# Surrogate-model predictions for known or invented materials

ML-r2SCAN+rVV10 with HSE06 band edges run on CuPd (110)/polar orthorhombic hafnia-structured HfO2 (100) finished: n-type SBH = 2.21 eV
ML-r2SCAN+rVV10 with HSE06 band edges run on Ta (110)/Sb2O3 (100) finished: n-type SBH = 1.08 eV
ML-r2SCAN+rVV10 with HSE06 band edges run on Ru (0001)/BAs (110) finished: n-type SBH = 1.46 eV
ML-r2SCAN+rVV10 with HSE06 band edges run on Na (110)/rutile-structured SiO2 (110) finished: n-type SBH = 2.33 eV
ML-r2SCAN+rVV10 with HSE06 band edges run on Pt (111)/LaAlO3 (10−10) finished: n-type SBH = 2.81 eV
ML-r2SCAN+rVV10 with HSE06 band edges run on Pt(111) on LiYF4(112) (scheelite structure) finished: n-type SBH = 5.24 eV
ML-r2SCAN+rVV10 with HSE06 band edges run on La (111)/ZrSiO4 (100) finished: n-type SBH = 1.29 eV
ML-r2SCAN+rVV10 with HSE06 band edges run on La (111)/quartz-structured SiO2 (0001) finished: n-type SBH = 1.10 eV
ML-r2SCAN+rVV10 with HSE06 band edges run on Na(110) on LaInO3(001) (orthorhombic perovskite structure) finished: n-type SBH = 0.92 eV
ML-r2SCAN+rVV10 with HSE06 band edges run on Cu3Au (111)/LiF (001) finished: n-type SBH = 6.42 eV
ML-r2SCAN+rVV10 with HSE06 band edges run on Mo (110)/LaScO3 (010) finished: n-type SBH = 2.29 eV
ML-r2SCAN+rVV10 with HSE06 band edges run on Al3Sc(111) on MgWO4(010) (wolframite structure) finished: n-type SBH = 0.46 eV